Neural-network predictions (not first-principles results):

## 1L-SnS₂/Pt(110) interface
ML-r²SCAN+rVV10 with HSE06 band edges results
remark: this method failed a lab check
n-type barrier height: 0.34 eV

## TiNb3Ag2PO9 (P21)
ML-r2SCAN results
remark: without LO-TO splitting
ω_max(Γ): 919 cm-1

## amorphous Ta94N6 at 2.391 g/cm³
ML-r²SCAN+rVV10 results
remark: a learned potential made the glass
ΔE_form: 0.22 eV atom⁻¹

## amorphous Zr₀.₅₇Ti₀.₁₇Pb₀.₁₅Si₀.₁₁O₁.₈₅
ML-r2SCAN results
remark: a learned potential made the glass
DC dielectric constant: 20.9

## BaTi₃CN₃(211) (#221)
ML-r2SCAN results
r²SCAN adsorption energy of H: -0.89 eV

## 1L-ZrS₃/Au(111) interface
ML-r²SCAN+rVV10 results
rigid work of separation: 0.53 J m-2

## amorphous Ti67Al19Si14 oxide
ML-r²SCAN with HSE06's shift results
remark: a learned potential made the glass; this method failed a lab check
predicted Tauc gap: 4.16 eV

## La₂O₃(0001) [P-3m1]/Lu₂O₃(110) [Ia-3] interface
ML-r²SCAN+rVV10 with HSE06 band edges results
valence band offset of the film with respect to the substrate: 0.17 eV

## W₃N electrode on a-HfO₂
ML-r2SCAN results
remark: a learned potential made the glass
unrelaxed work of adhesion: 2.53 J m-2

## ZrGa₃(11-20) (#194)
ML-r2SCAN results
work function Φ: 4.20 eV

## MgMoOF₄ (#57)
ML-HSE06 results
ion-clamped dielectric constant: 2.98

## Y2ZnAs2Se (R3m), (11-23) surface
ML-r²SCAN+rVV10 results
γ_surf: 0.86 J m-2

## In0.125Al0.875N/CdO on ZnO(10−10)
ML-HSE06 + spin-orbit coupling results
remark: this method failed a lab check
valence band offset of the first layer with respect to the second layer: -0.64 eV

## Rh (Fm-3m), dilute Ru solute
ML-r2SCAN results
ΔH_sol (elemental solute reference): 0.11 eV

## LiGaHO₂ (#146)
ML-r2SCAN results
electron effective mass: 0.73 m_e

## InSbS (#8)
ML-r²SCAN and r²SCAN+rVV10 results
ion-clamped dielectric constant: 9.7

## UCo₄Ge₆B₃ (#51)
ML-r2SCAN results
rigidity modulus: 106 GPa

## MoN on AlGaSb2(110)
ML-r2SCAN results
interfacial energy σ: -2.61 J m-2

## monolayer Bi2Se3 on NbN(100)
ML-r²SCAN+rVV10 results
rigid work of separation: 1.55 J m-2

## Sm₆WO₁₂ (#148)
ML-r2SCAN results
rigidity modulus: 69 GPa

## In0.375Ga0.625As0.5625P0.4375/InP on GaAs(001)
ML-HSE06 + spin-orbit coupling results
remark: this method failed a lab check
valence band offset of the first layer with respect to the second layer: 0.18 eV

## AgGaTeS(010) (#9)
ML-r²SCAN+rVV10 results
ionization potential: 5.71 eV

## CuHf₃N₂ (#194), neutral N vacancy, at the N-rich extreme
ML-r2SCAN results
formation energy E_f: 3.86 eV

## (H₃O)NH₄Ge₂I₆ (#146)
ML-r²SCAN+rVV10 results
hole eff. mass: 0.62 m_e